Machine-learning estimates, not calculations

TmTl(111) [Pm3̄m] on top of Ru(101̄1) [P6₃/mmc]
functional: ML-r²SCAN+rVV10
work of separation W_sep: 3.45 J m-2